ML estimates for real and hypothetical materials

Sb2TeSe2 in #156 was studied in ML-HSE06, where its predicted bandgap energy equals 0.64 eV. A neutral Pr vacancy in Pr2Zn6Au3 in #189 (praseodymium-rich environment) was studied in ML-r2SCAN, where its E_f equals 3.41 eV. Within an ML model of a learned potential, melt-quenched amorphous Si0.7Mg0.3O1.22N0.32 is found to have a ρ_mass of 2.61 g/cm3. MgIn2Te2Se2 in #66 was studied in ML-HSE06, where its electronic part of the relative permittivity (εel) equals 6.70. Na4F in #144 was studied in ML-r2SCAN, where its shear modulus μ equals 5.2 GPa. Br on the O site in Na2O (sodium monoxide) in #224 was studied in ML-HSE06 (remark: further charges may be stable), where its (+1/0) charge transition level above the VBM equals 3.04 eV. Within ML-r2SCAN, Mg/CdS(000-1) is found to have an interfacial energy of -1.81 J m-2. Within ML-HSEsol, CsGa3Se5 in #14 is found to have an enthalpy of formation of -0.92 eV per atom. an In0.25Ga0.75As0.1875Sb0.8125/Al0.4375Ga0.5625As0.4375Sb0.5625 heterostructure on a (001) In0.875Al0.125As substrate was studied in ML-HSE06+SOC (remark: this method failed a lab check), where its band offset CBM(Al0.4375Ga0.5625As0.4375Sb0.5625) − CBM(In0.25Ga0.75As0.1875Sb0.8125) equals 0.32 eV. Within ML-HSE06, a MgCd4Se5(11-20) slab in #160 (from the bulk band edges) is found to have an ionization potential (IP) of 6.29 eV. Within ML-r2SCAN+rVV10 with HSE06 band edges, Fd-3m PrPt2(110) on F-43m CdSe(111)A, fit 3 (remark: this method failed a lab check; 4f levels left out) is found to have a Schottky barrier to the conduction band of -0.09 eV. amorphous Zr50Ta32Si18 oxide was studied in ML-r2SCAN (remark: a learned potential made the glass), where its εs equals 16.8. Pm-3m TiIr3(100)/I-42d AgAlSe2(103) was studied in ML-r2SCAN+rVV10 with HSE06 band edges (remark: this method failed a lab check), where its Schottky barrier to the conduction band equals 1.11 eV. Within ML-r2SCAN with HSE06's shift, melt-quenched amorphous Al2O3–SiO2–HfO2 (36.1 mol% Al2O3, 40.8 mol% SiO2, 23.1 mol% HfO2) (remark: a learned potential made the glass; this method failed a lab check) is found to have a predicted E_Tauc of 6.10 eV. Fe2VZn in #225 was studied in ML-r2SCAN, quasi-harmonic to first order, where its mean linear thermal expansion coefficient at 300 K from r2SCAN equals 12.8 ×10⁻⁶ K⁻¹. V2PdAl in #11 was studied in ML-r2SCAN, where its Drude plasma energy ħΩ_p equals 2.95 eV.